Estimates, from a fitted model

# ML-estimated formation enthalpy [eV atom⁻¹]; ML-estimated thermal expansion coefficient [10⁻⁶/K]; ML-estimated highest zone-center phonon frequency [cm⁻¹]; ML-estimated characteristic Debye temperature [K]
TaGaSe4 (tantalum gallium selenide) = -0.78, 11.8, 290, 197
neodymium dioxide = -3.24, 11.9, 700, 412
K4Fe3Tc2O3F15 = -2.50, 21.3, 790, 283
Be3CoSb3 (beryllium cobalt antimonide) = -0.12, 11.4, 500, 367
Ba3AlCrO6 (barium aluminum chromium oxide) = -3.02, 11.6, 720, 368
iron(III) sulfide = -0.54, 18.1, 410, 376
FeGeRh2 = -0.41, 11.2, 230, 331
Rb2NaCeCl6 = -2.44, 26.5, 260, 194